AgCdTeI (P3m1); ML-r²SCAN+rVV10; CBM effective mass: 0.15 m0
ScCuGeS3 (P2_1/m, #11); ML-r2SCAN; CBM effective mass: 0.7 m0
MnCr2Se2S2 (F-43m); ML-r2SCAN; CBM effective mass: 0.9 m0
Ti4Pd3CaO12 (Im-3, #204); ML-r2SCAN; CBM effective mass: 1.0 m0
KRaYB2O6 (I-42m, #121); ML-r2SCAN; CBM effective mass: 0.5 m0
LaO2 (C2/c); ML-r²SCAN, without spin-orbit coupling, over all directions; CBM effective mass: 1.2 m0
MoHgO4 (C2/c, #15); ML-r2SCAN; CBM effective mass: 1.3 m0
Al3Ta12U6NpO47 (P31m, #157); ML-r²SCAN+U; CBM effective mass: 7 m0
K3NaTaNb3O12 (P2); ML-HSE06 with spin-orbit coupling where it matters; CBM effective mass: 0.7 m0
SrSn3F12 (C2); ML-r2SCAN; CBM effective mass: 1.3 m0
Ni2ZnBaF8 (C2/m, #12); ML-r2SCAN; CBM effective mass: 6 m0
C5H4BrN3O2 (Pnma, #62); ML-r²SCAN+rVV10; CBM effective mass: 5 m0
HfLa3Cs3S8 (R-3m, #166); ML-r²SCAN+rVV10; CBM effective mass: 0.6 m0
Na2RbAsSO3 (P-1, #2); ML-r2SCAN; CBM effective mass: 0.5 m0
VPuCl5 (P2_1/m, #11); ML-r²SCAN+U+rVV10; CBM effective mass: 21 m0
ZnCaK2As2 (Pbcn, #60); ML-r²SCAN+rVV10; CBM effective mass: 0.19 m0
C4H12BrN (P4/nmm, #129); ML-r²SCAN+rVV10; CBM effective mass: 0.9 m0
As2S3 (P-1, #2); ML-r²SCAN+rVV10; CBM effective mass: 0.9 m0
AlLiBr4 (P2_1/c, #14); ML-r²SCAN+rVV10; CBM effective mass: 0.4 m0
GaTl2NaF6 (Fm-3m, #225); ML-r2SCAN; CBM effective mass: 0.5 m0
Pb8MnSi6O21 (R-3c); ML-r²SCAN+U; CBM effective mass: 1.0 m0
NiCaFr2F6 (Pmm2, #25); ML-r²SCAN+U; CBM effective mass: 22 m0
PuCe2K12Te12 (P4/mbm, #127); ML-r²SCAN+rVV10; CBM effective mass: 23 m0
ScPb2Br7 (P2_1, #4); ML-r²SCAN+rVV10; CBM effective mass: 4 m0
CsKTeO3 (Cc); ML-r2SCAN; CBM effective mass: 1.7 m0
K3VO4 (I-42d); ML-r2SCAN; CBM effective mass: 3 m0
CsRbSe (P4/nmm); ML-r²SCAN+rVV10; CBM effective mass: 0.3 m0
Hf2Ge3SeN6 (Fddd, #70); ML-r2SCAN; CBM effective mass: 0.4 m0
TiGaBiS5 (Pnma, #62); ML-r²SCAN+rVV10; CBM effective mass: 1.2 m0
C12H10ClNO2Ru (P-1); ML-r²SCAN+rVV10; CBM effective mass: 7 m0
SnBeAsP (Cc, #9); ML-r2SCAN; CBM effective mass: 0.4 m0
InCs4SbCl12 (P4/mmm, #123); ML-r²SCAN+rVV10; CBM effective mass: 1.1 m0